Learned estimates of DFT results for materials that may not exist

We ran ML-DFT (r2SCAN) on Au3Rh6GaMg2La10 in Amm2 and found that its mean interband ε2 from 800 to 2500 nm is 39.8.
When Bi2Pd4InSb3 in P-4m2 is calculated with ML-DFT (r2SCAN), the mean interband ε2 from 800 to 2500 nm is 44.1.
When SnInRh4Ag2 in R-3m is calculated with ML-DFT (r2SCAN), the mean interband ε2 from 800 to 2500 nm is 25.3.
When Ir5Zr3As4 in Pm is calculated with ML-DFT (r2SCAN), the mean interband ε2 from 800 to 2500 nm is 23.0.
When CrSi3Pd15PtRh6 in I4/mmm is calculated with ML-DFT (r2SCAN), the mean interband ε2 from 800 to 2500 nm is 62.8.
We ran ML-r2SCAN+rVV10 on Ba2SrPd4F3 in P-4m2 and found that its mean interband ε2 from 800 to 2500 nm is 7.2.
When Be9Ni2Mg in I4_1/amd is calculated with ML-DFT (r2SCAN), the mean interband ε2 from 800 to 2500 nm is 39.9.
When ordered Y3BiTe0.5S1.5 in C2/m is calculated with ML-r2SCAN+rVV10, the mean interband ε2 from 800 to 2500 nm is 19.0.
When Rh2Pt4Sn5Sc8 in P4mm is calculated with ML-DFT (r2SCAN), the mean interband ε2 from 800 to 2500 nm is 27.7.
When Mg2Ni2Sr3 in C2/m is calculated with ML-DFT (r2SCAN), the mean interband ε2 from 800 to 2500 nm is 30.9.
When SrY4Pd5 in P4/mmm is calculated with ML-DFT (r2SCAN), the mean interband ε2 from 800 to 2500 nm is 21.2.
We ran ML-r2SCAN+rVV10 on La8CSe4S3 in R-3m and found that its mean interband ε2 from 800 to 2500 nm is 19.8.